# Properties predicted by machine learning for materials that may not exist (not simulated directly)

Q: What does ML-r2SCAN+rVV10 give for Sr$_2$LaInN (P4/mmm, no. 123)?
A: The absorptive part ε$_2$ of the interband dielectric function averaged from 800 to 2500 nm is 10.3.

Task: estimate the ML-DFT-r2SCAN result for NbCo$_5$As (P4/mmm, no. 123).
Answer: absorptive part ε$_2$ of the interband dielectric function averaged from 800 to 2500 nm 39.8

Q: What does ML-DFT-r2SCAN give for Ti5Tl5Cu2 (C2/m)?
A: The absorptive part ε$_2$ of the interband dielectric function averaged from 800 to 2500 nm is 39.3.

Task: estimate the ML-DFT-r2SCAN result for La$_2$PdRuSn$_4$ (Amm2, no. 38).
Answer: absorptive part ε$_2$ of the interband dielectric function averaged from 800 to 2500 nm 24.9

Q: What does ML-r2SCAN+rVV10 give for Yb$_2$GeSe$_4$ (P2$_1$/m, no. 11)?
A: The absorptive part ε$_2$ of the interband dielectric function averaged from 800 to 2500 nm is 6.4.

Q: What does ML-DFT-r2SCAN give for Y$_5$GaAl$_2$ (I4/mcm, no. 140)?
A: The absorptive part ε$_2$ of the interband dielectric function averaged from 800 to 2500 nm is 38.2.

Q: What does ML-r2SCAN+rVV10 give for Sc$_6$PbTe$_5$ (C2/m, no. 12)?
A: The absorptive part ε$_2$ of the interband dielectric function averaged from 800 to 2500 nm is 5.9.

Task: estimate the ML-DFT-r2SCAN result for Lu$_2$Ni$_3$B$_6$ (Cmmm, no. 65).
Answer: absorptive part ε$_2$ of the interband dielectric function averaged from 800 to 2500 nm 36.2

Q: What does ML-DFT-r2SCAN give for Ca2Pd3ZnGa4 (P-4m2)?
A: The absorptive part ε$_2$ of the interband dielectric function averaged from 800 to 2500 nm is 41.8.

Task: estimate the ML-DFT-r2SCAN result for LaScCeN$_3$ (P2$_1$/m, no. 11).
Answer: absorptive part ε$_2$ of the interband dielectric function averaged from 800 to 2500 nm 7.0

Task: estimate the ML-DFT-r2SCAN result for CeAuGa$_3$ (I4mm, no. 107).
Answer: absorptive part ε$_2$ of the interband dielectric function averaged from 800 to 2500 nm 42.7

Q: What does ML-DFT-r2SCAN give for Mn$_2$Pd$_9$Zn (P4/mmm, no. 123)?
A: The absorptive part ε$_2$ of the interband dielectric function averaged from 800 to 2500 nm is 40.0.

Task: estimate the ML-DFT-r2SCAN result for Y$_8$NiPd$_2$ (Pnma, no. 62).
Answer: absorptive part ε$_2$ of the interband dielectric function averaged from 800 to 2500 nm 31.8

Task: estimate the ML-DFT-r2SCAN result for SrAu$_4$Ge$_3$ (P4/mmm, no. 123).
Answer: absorptive part ε$_2$ of the interband dielectric function averaged from 800 to 2500 nm 27.4

Task: estimate the ML-r2SCAN+rVV10 result for SrLaTe (Cmmm, no. 65).
Answer: absorptive part ε$_2$ of the interband dielectric function averaged from 800 to 2500 nm 16.1

Q: What does ML-DFT-r2SCAN give for Sc8CS4 (R-3m)?
A: The absorptive part ε$_2$ of the interband dielectric function averaged from 800 to 2500 nm is 27.2.

Task: estimate the ML-DFT-r2SCAN result for Sc$_2$RhGe$_2$ (P4/mbm, no. 127).
Answer: absorptive part ε$_2$ of the interband dielectric function averaged from 800 to 2500 nm 21.1

Q: What does ML-DFT-r2SCAN give for Co$_2$Te$_7$P$_8$Pd$_7$ (Fmmm, no. 69)?
A: The absorptive part ε$_2$ of the interband dielectric function averaged from 800 to 2500 nm is 26.6.

Q: What does ML-DFT-r2SCAN give for IrPt (Cmcm, no. 63)?
A: The absorptive part ε$_2$ of the interband dielectric function averaged from 800 to 2500 nm is 86.4.

Q: What does ML-DFT-r2SCAN give for CaLa$_2$Pd$_9$ (P4/mmm, no. 123)?
A: The absorptive part ε$_2$ of the interband dielectric function averaged from 800 to 2500 nm is 4.6.

Task: estimate the ML-DFT-r2SCAN result for VMnCo$_2$ (F$\bar{4}$3m, no. 216).
Answer: absorptive part ε$_2$ of the interband dielectric function averaged from 800 to 2500 nm 30.2

Task: estimate the ML-DFT-r2SCAN result for La$_6$Y$_6$Te$_{10}$PdAu (C2/m, no. 12).
Answer: absorptive part ε$_2$ of the interband dielectric function averaged from 800 to 2500 nm 19.4

Task: estimate the ML-DFT-r2SCAN result for Sb$_5$SiS$_4$ (I4/m, no. 87).
Answer: absorptive part ε$_2$ of the interband dielectric function averaged from 800 to 2500 nm 18.5

Q: What does ML-DFT-r2SCAN give for Ta$_{12}$Cr$_2$Cu$_3$Os$_2$ (I4/m, no. 87)?
A: The absorptive part ε$_2$ of the interband dielectric function averaged from 800 to 2500 nm is 51.0.

Q: What does ML-DFT-r2SCAN give for Ta4GaFeCu4Rh (P42/mnm)?
A: The absorptive part ε$_2$ of the interband dielectric function averaged from 800 to 2500 nm is 45.1.

Task: estimate the ML-DFT-r2SCAN result for Cu$_3$Te$_4$ (C2/m, no. 12).
Answer: absorptive part ε$_2$ of the interband dielectric function averaged from 800 to 2500 nm 41.4

Task: estimate the ML-DFT-r2SCAN result for Y2Ti3Ge2 (C2/m).
Answer: absorptive part ε$_2$ of the interband dielectric function averaged from 800 to 2500 nm 27.1

Task: estimate the ML-DFT-r2SCAN result for C$_3$AuGa$_5$ (P$\bar{6}$2m, no. 189).
Answer: absorptive part ε$_2$ of the interband dielectric function averaged from 800 to 2500 nm 14.3

Task: estimate the ML-r2SCAN+rVV10 result for Ba$_2$HfTlZn$_3$Bi$_5$ (I4/mmm, no. 139).
Answer: absorptive part ε$_2$ of the interband dielectric function averaged from 800 to 2500 nm 19.0

Q: What does ML-DFT-r2SCAN give for MgZr$_3$Ni$_8$ (R3m, no. 160)?
A: The absorptive part ε$_2$ of the interband dielectric function averaged from 800 to 2500 nm is 61.9.

Q: What does ML-DFT-r2SCAN give for ScAuPtGa (F-43m)?
A: The absorptive part ε$_2$ of the interband dielectric function averaged from 800 to 2500 nm is 40.1.

Task: estimate the ML-DFT-r2SCAN result for NbCr4Ge (F-43m).
Answer: absorptive part ε$_2$ of the interband dielectric function averaged from 800 to 2500 nm 41.4